Surrogate-model predictions for known or invented materials (not calculations):

We ran ML-r²SCAN with HSE06's shift on Ga18Ge51Se31 glass (at.%) (remark: a learned potential made the glass; this method failed a lab check) and found that its estimated Tauc gap is 0.72 eV.
We ran ML-r²SCAN with HSE06 band edges on the point defect Li_Zn in Ba3ZnNb2O9 (P-3m1, No. 164) (at the chemical potential limit most favorable to the defect) (remark: further charges may be stable) and found that its formation energy with Fermi level in mid gap is -0.33 eV.
When (SiO2)0.42(ZnO)0.33(SnO2)0.25 glass is calculated with ML-r²SCAN+rVV10 (remark: a learned potential made the glass), the formation energy is -2.24 eV/atom.
We ran ML-r²SCAN+U on InCrF4 (C2/c) and found that its hole mass is 1.23 m_e.
When the (211) surface of NaAlO2 (Fd-3m) (from the bulk band edges) is calculated with ML-r2SCAN meta-GGA, the ionization energy is 5.71 eV.
When non-crystalline Co83Al10Mg7 (at.%) is calculated with ML-r2SCAN meta-GGA (remark: a learned potential made the glass), the density is 7.58 g/cm³.
We ran ML-r²SCAN with HSE06 band edges on the point defect Eu_Cd in AgCd2GaS4 (Pmn2_1, No. 31) (remark: further charges may be stable) and found that its transition level above valence band (+1/0) is 0.79 eV.
We ran ML-r2SCAN meta-GGA on amorphous SiO2/HfO2 with an oxide layer of Mo, at 3.6×10¹⁴ cations/cm² (remark: a learned potential made the glass; this method failed a lab check; the HfO2 is largely crystalline) and found that its threshold shift is -0.245 V.